Estimates, from a fitted model

Columns: ML-estimated linear thermal expansion coefficient [10⁻⁶/K]; ML-estimated melting temperature [K]
Ca5P3O12.025F0.8H0.2: 13, 1854
R32 BiFe3(BO3)4: 7.7, 1333
LaGa3: 16, 1394
MgZrF6: -1.1, 1475
P63/mmc K6Li3InSb4: 28, 973
Au0.41Co0.59: 15, 1353
HgRu2: 10, 1534
Ca2Ti5PdO13: 10, 1821
Sr5NbInRu2O13: 10, 1804
CuSi2N3: 5.1, 1749
Fm-3c PrBe13: 8, 1977
Pnma EuSeO4: 13, 1199
Ho3TiMn8Al: 15, 1416
Ba2Co2RuS6: 15, 1372
TbMg2Ti: 14, 1130
Hf3PtO8: 5.4, 2297
Pb2Os2O7: 6.5, 1451
Kr0.97Er0.03: 49, 140
R-3m Ba0.0279Fe0.9021O: 12, 1630
Na8Sr2Sb4Rh2O15: 18, 1168
Sr0.99Ba0.01Al2Si2O8: 6.1, 1914
Br9Ge3Pr: 27, 563
Zr0.8Ti0.2O0.935: 9, 2415
AgPrO2: 4.7, 1944
P2_1/c PrNO4: 18, 1138
MgGe2: 14, 896
Na2PO2(AsO4): 21, 1071
HoIn2P3: 7.3, 1415
Rb2AlF5: 26, 1040
Sr11Bi3In3Ge4O28: 10, 1671
Ga5AgS8: 8, 1325
F-43m VNiSb: 12, 1397